Surrogate-model predictions for materials that may not exist (not first-principles results)

K2NiF5 [Pnma], (401) surface, from the bulk band edges / ML-DFT-HSE06 / valence band maximum below the vacuum level: 8.57 eV
OTl [I4/mcm], (211)-oriented surface, from the bulk band edges / ML-DFT-HSE06 / valence band maximum below the vacuum level: 5.68 eV
P₄S₁₁Sr₃Zn₃ [Pmn2₁], (110)-oriented surface, from the bulk band edges / ML-DFT-HSE06 / valence band maximum below the vacuum level: 6.27 eV
K₄O₅Te [P-1], (-121)-oriented surface, from the bulk band edges / ML-DFT-HSE06 / valence band maximum below the vacuum level: 4.60 eV